Machine-learning estimates, not calculations

monoclinic ZrO2 [P21/c], Ge on Zr's site next to interstitial Fe by estimated HSE06 => E$_{b}$ for Fermi level in the middle of the gap (isolated defects minus complex) 0.63 eV
4H-SiC [P63mc], B on Si's site next to Ge on C's site by ML-predicted HSE06 => E$_{b}$ for Fermi level in the middle of the gap (isolated defects minus complex) 0.94 eV
2H-tungsten(IV) selenide [P6$_{3}$/mmc, hexagonal], indium–indium complex (InW–InW) by estimated HSE06 => E$_{b}$ for Fermi level at the valence band maximum (isolated defects minus complex) 0.44 eV
wurtzite gallium mononitride [P6$_{3}$mc, hexagonal], hydrogen–chlorine complex (H$_{\mathrm{i}}$–Cl$_{\mathrm{N}}$) by ML-estimated HSE06 => E$_{b}$ for Fermi level at the conduction band minimum (isolated defects minus complex) 1.4 eV